At the ML-r²SCAN+rVV10 level, Fm-3m YP(100) on Fd-3m Ge(100) (remark: this method failed a lab check) shows a work of separation of 1.16 J/m².